1. AlRh4RuSm2B2 in P4/mbm: ML-r2SCAN cohesive energy per atom 6.06 eV per atom
2. Be2Ge2AsSb3 in C2, V on Ge's site: ML-HSE06 (remark: further charges may be stable) (+/0) defect level below the bottom of the conduction band 0.97 eV
3. germanium disulfide in I-43m: ML-r2SCAN tensile modulus 29.4 GPa
4. Sn3BaO4 in P-62c, silver interstitial (Ag_{i}): ML-r²SCAN, against HSE06's band edges energy separation between the deepest defect level and the nearest band edge 0.73 eV